Os3Ba5O15Cl in #185 | ML-DFT (r2SCAN) (remark: without LO-TO splitting) | top optical phonon: 929 cm-1
Y3SiS2 in Immm | ML-DFT (r2SCAN) (remark: without LO-TO splitting) | top optical phonon: 311 cm-1
CsSi3P2 in #36 | ML-r²SCAN+rVV10 (remark: without LO-TO splitting) | top optical phonon: 535 cm-1
Na2Ag2TeSe3 in #5 | ML-DFT (r2SCAN) (remark: without LO-TO splitting) | top optical phonon: 205 cm-1
Ca8DyTa5O22 in P-1 | ML-PBE0 (remark: without LO-TO splitting) | top optical phonon: 868 cm-1
Mo3TiTaCs3O12 in #2 | ML-DFT (r2SCAN) (remark: without LO-TO splitting) | top optical phonon: 837 cm-1
Ti5TaMg2Y10C12 in #12 | ML-DFT (r2SCAN) (remark: without LO-TO splitting) | top optical phonon: 680 cm-1
NSbTe in #14 | ML-DFT (r2SCAN) (remark: without LO-TO splitting) | top optical phonon: 2033 cm-1